Values estimated by a neural network for known or invented materials.

Q: What does ML-r2SCAN give for non-crystalline B–Si–Al–O (18.9 at.% B, 11 at.% Si, 7.9 at.% Al and 62.2 at.% O) (remark: a learned potential made the glass)?
A: The zero-frequency dielectric constant is 4.11.

Task: estimate the ML-r²SCAN with HSE06 band edges result for W on Ta's site in Li3TaO4 in C2/c (remark: further charges may be stable).
Answer: (0/1-) charge transition level above the VBM 4.95 eV